According to ML-r2SCAN+rVV10 with HSE06 band edges, monolayer PtS2 on NbN(100) (remark: this method failed a lab check) has an electron Schottky barrier of 0.9 eV.
At the ML-r2SCAN+rVV10 level, the Tl (0001)/ML MoS2 junction shows a work per unit area to rigidly separate the interface of 0.5 J/m^2.
At the ML-r2SCANh level, tetragonal Ge3 Si1 in I-42d, No. 122 shows an ε∞ of 14.
According to ML-r2SCAN with HSE06 band edges, the O self-interstitial in monoclinic LaNbO4 (lanthanum niobate) in C2/c, No. 15 (remark: further charges may be stable) has a (+/0) donor level above the valence band of 1.0 eV.
At the ML-r²SCAN level, tetragonal Al1 Ge1 Li1 Rh2 in I4mm, No. 107 shows a bulk modulus B of 132 GPa.
At the ML-r2SCAN and r2SCAN+rVV10 level, monoclinic Na2 P3 Si3 in C2/m, No. 12 shows an ε∞ of 7.3.
According to ML-r2SCAN with HSE06 band edges, InAs (110) contacted by CaGe2 (remark: this method failed a lab check) has an electron Schottky barrier of -0.6 eV.
At the ML-r²SCAN level, Al4In3Pt8 in I4/mmm shows a shear modulus of 58 GPa.
According to ML-r2SCAN+rVV10, a HfSiS (001)/Ba2ZrO4 (001) junction (remark: this method failed a lab check) has a work of separation of 0.4 J/m^2.
At the ML-r2SCAN with hybrid band edges level, the interface between a-Ti0.9Hf0.1O2 and Ge (remark: a learned potential made the glass; this method failed a lab check) shows an electron tunneling barrier of 1.2 eV.
At the ML-r2SCAN+rVV10 level, a (100)-oriented orthorhombic As1 Sb1 Sr3 surface in Pnma, No. 62 (from the bulk band edges) shows a VBM depth below vacuum of 2.7 eV.
According to ML-r2SCAN with hybrid band edges, the interface between a-Be2In2O5 and 4H-SiC (remark: a learned potential made the glass; this method failed a lab check) has an electron tunneling barrier of -1.4 eV.
At the ML-r²SCAN level, Si (001) contacted by HfRh3 shows an interface energy of -0.9 J/m^2.
At the ML-r2SCAN+rVV10 level, monoclinic Ca3 Co1 Fe1 La1 Se7 in C2/c, No. 15 shows a bulk modulus B of 55 GPa.
At the ML-r2SCAN+rVV10 level, the zirconium–indium anti-site defect pair in trigonal In1 S6 Zr3 in P-31m, No. 162 (charge: 0) shows an E_f (close antisite pair) of 2.2 eV.
According to ML-r2SCAN+rVV10, a-Al2O3-Ga2O3 (molar ratio 56:44) (remark: a learned potential made the glass) has a formation energy E_f of -2.7 eV/atom.